Estimates for ideal, clean interfaces

At the estimated r2SCAN+rVV10 level, Zr<sub>5</sub>Ge<sub>3</sub>(0001) deposited on MnPt(110) shows a work of separation W<sub>sep</sub> of 3.51 J/m^2.